These calculated values have been blurred a little, so none is exact.

Approximate DFT (r2SCAN) | a vacancy of Ga next to a vacancy of O in InGaZnO4 (P2/m, an ordered alloy) (remark: the host may rearrange around v_Ga–v_O(+2); a lower state of v_Ga–v_O(+2) may be missing) | (0/+2) level relative to the valence band maximum | about -0.29 eV
Method: approximate DFT (r2SCAN); property: (0/+1) level relative to the valence band maximum; structure: the vacancy-Nb pair (VW–NbW) in 2H-Se2W (remark: at or just beyond a band edge in HSE06); value: about -0.37 eV.
What does approximate DFT (r2SCAN) give for the (−2/0) level relative to the valence band maximum of Ti on Zr's site next to interstitial O in monoclinic ZrO2 (P21/c)? about 1.9 eV.
The approximate DFT (r2SCAN) number for the acceptor ionization energy (−1/0) of As on Si's site next to interstitial Si in diamond cubic Si (Fd-3m) (remark: As_Si–Si_i(0) has rearranged away from the named sites; As_Si–Si_i(-1) has rearranged away from the named sites) is about -0.1 eV.
